These calculated values have been blurred a little, so none is exact.

In this work, the energy change on moving the impurity from the main interface site to the As site in the bulk of AlAs for C incorporated on the As sublattice at the AlAs-on-GaAs(001) interface (1.56×10¹⁴ cm⁻²) at the approximate DFT (r2SCAN) level is 0.12 eV.
As for a pair made of a missing In atom and a Li atom occupying a Zn lattice site in monoclinic GaInO₄Zn (P2/m, compositionally ordered alloy) (remark: Li_Zn–v_In(0) can rearrange into a lower defect; the host may rearrange around Li_Zn–v_In(0); Li_Zn–v_In can rearrange into a lower defect; the host may rearrange around v_In(0)), the pair binding energy (Li(Zn)⁰ + v(In)⁰ -> (Li(Zn)-v(In))⁰, > 0 is attractive) with approximate hybrid DFT (HSE06) comes out at 0.97 eV.
Entry for a ZrSeS/GeSe van der Waals heterostructure (remark: unreliable, as it has next to no gap): approximate r2SCAN+rVV10 with HSE06 band edges conduction-band edge of ZrSeS above that of GeSe = about -0.95 eV.
Question: For a pair made of a Sn atom occupying a Hf lattice site and a Ba atom occupying a Hf lattice site in monoclinic HfO₂ (remark: the host may rearrange around Ba_Hf–Sn_Hf(0); the host may rearrange around Ba_Hf(0)), what is the pair binding energy (neutral defects, > 0 is attractive) in approximate hybrid DFT (HSE06)? Answer: about 0.87 eV.
Turning to a-Ti₀.₅₀(Si,Ge)0.50/Si₀.₅Ge₀.₅ interface model 10 with In_Ge in plane 3 (site 3, first shell of 2 Ge and 2 Si), the approximate r2SCAN (VASP, relaxed) ΔΦBn amounts to 0.32 eV.
With approximate r2SCAN with HSE06 band edges, the p-SBH for the InAlP₂ (110)–Y interface (remark: this method failed a lab check: a barrier's change between two contacts on one III–V crystal; this method failed a lab check: a barrier's change between two nitrides or other such compounds on Si or Ge) is 1.1 eV.
The approximate r2SCAN (VASP, relaxed, spin orbit: False) value of the segregation energy ΔE_seg vs. bulk for In in a film-side void at the interface of amorphous Ti₀.₃₃(Si,Ge)0.67 on Si₀.₅Ge₀.₅ (sample 1, site 1, coordinated by 4 Ge and 3 Si) is -0.7 eV.
For the AlₓGa₁₋ₓAs (x = 0.875)–AlAs heterointerface, (001) orientation, at the in-plane lattice constant of GaAs, approximate HSE06+SOC gives the valence-band edge of Al₀.₈₇₅Ga₀.₁₂₅As above that of AlAs as about 0.1 eV.
Q: What is the approximate hybrid DFT (HSE06) pair binding energy (Ga(Al)⁰ + Zn(Al)⁰ -> (Ga(Al)-Zn(Al))⁰, > 0 is attractive) for Ga on Al's site next to Zn on Al's site in alpha-Al2O3 (R-3c)? A: -0.1 eV.
Property: (+/0) charge transition level above the VBM; system: a F atom occupying an O lattice site in monoclinic HfO₂ (P2₁/c); approximate hybrid DFT (HSE06) value: about 5.40 eV.
With approximate dielectric-dependent hybrid+SOC, the valence-band edge of β-Al₀.₇₅In₀.₅Ga₀.₇₅O₃ above that of β-Al₀.₂₅In₀.₂₅Ga₁.₅O₃ for the β-Al₀.₇₅In₀.₅Ga₀.₇₅O₃–β-Al₀.₂₅In₀.₂₅Ga₁.₅O₃ heterointerface, (010) orientation, at the in-plane lattice constant of β-Al₀.₂₅In₀.₂₅Ga₁.₅O₃ (remark: this method failed a lab check: barrier for holes) is -0.06 eV.
